Surrogate-model predictions

ML-r2SCAN+rVV10 run on FeSi (100)/CaTe (100) junction finished: work of separation W_sep = 1.51 J m-2
ML-r2SCAN+rVV10 run on LiRhO2 (10-14)/PbS (111) junction finished: work of separation W_sep = 0.67 J m-2
ML-r2SCAN+rVV10 run on Cu3Ge (001)/Ni (111) junction finished: work of separation W_sep = 3.27 J m-2
ML-r2SCAN+rVV10 run on Ti3B4 (001)/trigonal SiO2 (10-10) junction (remark: this method failed a lab check: work of separation) finished: work of separation W_sep = 3.37 J m-2
ML-r2SCAN+rVV10 run on Al (100)/cubic CdSe (100) junction (remark: this method failed a lab check: work of separation) finished: work of separation W_sep = 0.72 J m-2
ML-r2SCAN+rVV10 run on Pm-3m NdCd(100) on I41/amd Sn(110) finished: work of separation W_sep = 2.23 J m-2
ML-r2SCAN+rVV10 run on Fe2B (101)/PtSb (10-10) junction finished: work of separation W_sep = 2.13 J m-2
ML-r2SCAN+rVV10 run on Ru7B3 (0001)/tetragonal ZrO2 (101) junction (remark: this method failed a lab check: work of separation) finished: work of separation W_sep = 2.19 J m-2
ML-r2SCAN+rVV10 run on Ni (110)/CoGa (110) junction finished: work of separation W_sep = 3.76 J m-2
ML-r2SCAN+rVV10 run on LuMg (110)/Cs2PbCl6 (110) junction (remark: this method failed a lab check: work of separation) finished: work of separation W_sep = 2.66 J m-2
ML-r2SCAN+rVV10 run on Al (111)/KI (110) junction (remark: this method failed a lab check: work of separation) finished: work of separation W_sep = 0.28 J m-2
ML-r2SCAN+rVV10 run on Sr (001) on polar orthorhombic hafnia-type HfO2 (110) (remark: this method failed a lab check: a work of adhesion's change between two substrates) finished: work of separation W_sep = 1.14 J m-2
ML-r2SCAN+rVV10 run on Nb5B6 (010)/PbCl2 (001) junction (remark: this method failed a lab check: work of separation) finished: work of separation W_sep = 1.63 J m-2
ML-r2SCAN+rVV10 run on Pnma AlO2H(100) on P212121 GeF2(011) finished: work of separation W_sep = 0.47 J m-2
ML-r2SCAN+rVV10 run on YbPd (111)/Ni3B (001) junction finished: work of separation W_sep = 3.37 J m-2
ML-r2SCAN+rVV10 run on RuAl (110)/BaS3 (100) junction (remark: this method failed a lab check: work of separation) finished: work of separation W_sep = 2.29 J m-2
ML-r2SCAN+rVV10 run on Sr (10-10)/SnO (001) junction (remark: this method failed a lab check: work of separation) finished: work of separation W_sep = 0.63 J m-2
ML-r2SCAN+rVV10 run on CuBr (111)A/NaLuS2 (0001) junction finished: work of separation W_sep = 0.48 J m-2
ML-r2SCAN+rVV10 run on PrPt2 (100)/ThN (100) junction finished: work of separation W_sep = 2.34 J m-2
ML-r2SCAN+rVV10 run on CdTe (111)A/RbTmO2 (0001) junction finished: work of separation W_sep = 0.24 J m-2
ML-r2SCAN+rVV10 run on I41md NbP(101) on Pnma SrY2O4(001) (remark: this method failed a lab check: work of separation) finished: work of separation W_sep = 1.4 J m-2
ML-r2SCAN+rVV10 run on SrHg (111)/TiIr3 (111) junction finished: work of separation W_sep = 2.59 J m-2
ML-r2SCAN+rVV10 run on Ca3BN3 (110)/SrCaGe (001) junction finished: work of separation W_sep = 1.25 J m-2
ML-r2SCAN+rVV10 run on Zr5Si3 (0001)/cubic La (111) junction finished: work of separation W_sep = 2.53 J m-2
ML-r2SCAN+rVV10 run on I4/mcm Nb5Si3(110) on Pbcn Mo2C(111) finished: work of separation W_sep = 4.37 J m-2
ML-r2SCAN+rVV10 run on Be (0001) on TiAl-ended Ti3AlC (001) (remark: this method has passed no lab check, and failed one on pairs that react) finished: work of separation W_sep = 2.84 J m-2
ML-r2SCAN+rVV10 run on Os(0001) on NiGe(011) (MnP structure) (remark: this method has passed no lab check, and failed one on pairs that react) finished: work of separation W_sep = 3.06 J m-2
ML-r2SCAN+rVV10 run on δ-NbN (100)/NaRhO2 (10-14) junction (remark: this method failed a lab check: work of separation) finished: work of separation W_sep = 2.65 J m-2
ML-r2SCAN+rVV10 run on Sr2Ta2O7 (010)/BP (110) junction finished: work of separation W_sep = 0.39 J m-2
ML-r2SCAN+rVV10 run on P6/mmm YCu5(10-10) on P-6m2 MoC(11-20) finished: work of separation W_sep = 3.64 J m-2
ML-r2SCAN+rVV10 run on Fm-3m Pb(100) on Pm-3m SrTiO3(100) (remark: this method failed a lab check: work of separation) finished: work of separation W_sep = 0.57 J m-2
ML-r2SCAN+rVV10 run on FeSn (20-21)/Nb5N6 (10-10) junction finished: work of separation W_sep = 2.53 J m-2